{"compound": "amorphous SiC (mass density 2.449 g cm⁻³)", "method": "ML-r2SCAN", "remark": "a learned potential made the glass", "static relative permittivity": 11.9}
{"compound": "Zr₃GaN", "space_group": "Cmcm, #63", "method": "ML-HSE06", "estimated bandgap energy [eV]": 0.00}
{"compound": "Pm-3m KHgF3(110) on P21/c Ba2Bi2O5(100)", "method": "ML-r2SCAN+rVV10 with HSE06 band edges", "VBM of KHgF₃ relative to Ba₂Bi₂O₅ [eV]": -0.99}
{"compound": "CaGe/diamond(110)", "method": "ML-r2SCAN with HSE06 band edges", "remark": "this method failed a lab check", "n-type Schottky barrier height [eV]": 4.03}
{"compound": "amorphous Y0.6In0.4O1.29N0.14 on 4H-SiC", "method": "ML-r2SCAN with hybrid band edges", "remark": "a learned potential made the glass; this method failed a lab check", "ΔE_c (Y₀.₆In₀.₄O₁.₂₉N₀.₁₄ relative to 4H-SiC) [eV]": -1.29}
{"compound": "Ca4Sb2O9", "space_group": "P-3c1", "method": "ML-r2SCAN", "r2SCAN electronic dielectric constant": 3.42}
{"compound": "Ba₂VSe₄", "space_group": "Pnma, #62", "method": "ML-r2SCAN", "incompressibility [GPa]": 34.4}
{"compound": "monolayer GaS on Zn(10-10)", "method": "ML-r2SCAN+rVV10 with HSE06 band edges", "remark": "this method failed a lab check", "n-type Schottky barrier height [eV]": 0.74}
{"compound": "CsKAgNbS₄", "space_group": "C2/c, #15", "method": "ML-r2SCAN+rVV10", "estimated bandgap energy [eV]": 2.36}
{"compound": "Ba₃SnO(100) on a TiAlN₂(001) [rock salt (100)] substrate", "method": "ML-r2SCAN+rVV10", "remark": "this method failed a lab check", "work of separation [J m-2]": 1.39}
{"compound": "NbPd₈", "space_group": "P-3, #147", "method": "ML-PBEsol", "resistivity ρ at 300 K [μΩ cm]": 19.2}
{"compound": "CuHoSnTeS2", "space_group": "Cmcm", "method": "ML-HSE06", "remark": "4f levels left out", "estimated bandgap energy [eV]": 1.31}
{"compound": "ZnCdTe (75% Zn)–InAlAs (18.75% In) heterointerface grown on Hg₀.₆₈₇₅Cd₀.₃₁₂₅Se(001)", "method": "ML-HSE06 + SOC", "remark": "this method failed a lab check", "CBM of In₀.₁₈₇₅Al₀.₈₁₂₅As relative to Zn₀.₇₅Cd₀.₂₅Te [eV]": -0.40}
{"compound": "amorphous La48Hf38Nb14 oxide", "method": "ML-r2SCAN", "remark": "a learned potential made the glass", "static relative permittivity": 22.6}
{"compound": "ThBeB3", "space_group": "I41/a", "method": "ML-r2SCAN+rVV10", "E_f [eV/atom]": -0.50}
{"compound": "Fr₂Cs₃Li₅F₁₀", "space_group": "I-4m2, #119", "system": "(112) slab, from the bulk band edges", "method": "ML-r2SCAN", "ionisation energy [eV]": 6.19}